Output of a DFT surrogate for known or invented materials.

ML-HSE run on Sr2La3Zn2As2PO8 (Cm) finished: predicted band-gap energy = 1.27 eV
ML-r²SCAN run on YBO2Te (Cmc21) finished: electron effective mass m* = 1.01 m_e
ML-r²SCAN run on TlKAs2S4O18 (P-1) finished: electron effective mass m* = 2.18 m_e
ML-r²SCAN+rVV10 run on Cs4SeO5(110) surface (I4) finished: ionization potential = 2.75 eV
an ML model of a dielectric-dependent hybrid + spin-orbit coupling run on LaAl0.5Lu0.5O3/BaSn0.5Ge0.5O3 heterojunction, (001) orientation, at the in-plane lattice constant of Ba0.5Sr0.5Hf0.25Sn0.75O3 (remark: this method failed a lab check) finished: conduction band offset (second layer relative to the first layer) = -4.04 eV
ML-r²SCAN run on Cr2NaF7(100) surface (C2/c) finished: ionization potential = 6.20 eV
ML-r²SCAN run on RuCa2OF6(001) surface (P21), from the bulk band edges finished: ionization potential = 5.65 eV
ML-r²SCAN run on AlNi3Hf2(10-11) surface (P63/mmc) finished: WF = 3.69 eV